Machine-learning estimates, not calculations

compound	functional	remark	interfacial work of separation [J m-2]
Ba₃Nb₂O₈(0001) with a Mo₂N(001) overlayer	ML-estimated r²SCAN+rVV10	this method failed a lab check: work of separation	0.65
CoAl₂O₄(111) with a LaGaO₃(110) overlayer	ML-estimated r²SCAN+rVV10	-	2.59
PdTe₂(0001) with a BaMoO₃(100) overlayer	ML-estimated r²SCAN+rVV10	-	1.03
Ni₃Sn₄(201̄) with a TaSi₂(0001) overlayer	ML-estimated r²SCAN+rVV10	-	2.81
Ge₂As₂Te₅(0001) with a tetragonal ZrO₂(100) overlayer	ML-estimated r²SCAN+rVV10	-	0.48
Bi₂O₂Se(103) with a ZrRh₃(110) overlayer	ML-estimated r²SCAN+rVV10	this method failed a lab check: work of separation	2.15
Ag₃AsS₄(010) with a LaScO₃(111) overlayer	ML-estimated r²SCAN+rVV10	-	0.66
Fm-3m LaSe(100) on F-43m AlAs(100)	ML-estimated r²SCAN+rVV10	this method failed a lab check: work of separation	1.17
P63/mmc Be(10-10) on Fm-3m RbCl(100)	ML-estimated r²SCAN+rVV10	this method failed a lab check: work of separation	0.35
Fm-3m Li2S(111) on R-3m TlErS2(0001)	ML-estimated r²SCAN+rVV10	-	0.24
Ca₄Sb₂O(001) with a ZrB₂(101̄1) overlayer	ML-estimated r²SCAN+rVV10	this method failed a lab check: work of separation	1.67
YNiSb(110) with a LaCuO₃(101̄4) overlayer	ML-estimated r²SCAN+rVV10	this method failed a lab check: work of separation	3.17
SrHg(110) with a Nb₂AlC(0001) overlayer	ML-estimated r²SCAN+rVV10	-	2.28
Ca₄Al₆O₁₃(100) with a Ba₃TiS₅(001) overlayer	ML-estimated r²SCAN+rVV10	-	1.26
I4/mcm Mo5Si3(100) on Fm-3m K2Te(110)	ML-estimated r²SCAN+rVV10	this method failed a lab check: work of separation	0.94
HgCdTe₂(100) [zincblende (110)] with a Rh₂P(110) overlayer	ML-estimated r²SCAN+rVV10	this method failed a lab check: work of separation	1.48
TiSi₂(010) [Cmcm] with a Fe(111) overlayer	ML-estimated r²SCAN+rVV10	-	4.66
SmSI(0001) with an In(101) overlayer	ML-estimated r²SCAN+rVV10	this method failed a lab check: work of separation	0.25
C2/m TaAs2(20-1) on Ibam Ba2ZnAs2(010)	ML-estimated r²SCAN+rVV10	this method failed a lab check: work of separation	0.93
Li(110)/LiYF₄(112) interface	ML-estimated r²SCAN+rVV10	this method failed a lab check: a work of adhesion's change between two substrates	0.77
W(110) on ZnF2(100) (rutile structure)	ML-estimated r²SCAN+rVV10	this method has passed no lab check, and failed one on pairs that react	1.61
P63/mmc PtSb(10-10) on I4122 CdAs2(110)	ML-estimated r²SCAN+rVV10	this method failed a lab check: work of separation	0.87
I-42d SiO2(001) on Fm-3m RbBr(100)	ML-estimated r²SCAN+rVV10	-	1.03
WC(101̄0) with a CuS₂(110) overlayer	ML-estimated r²SCAN+rVV10	-	1.75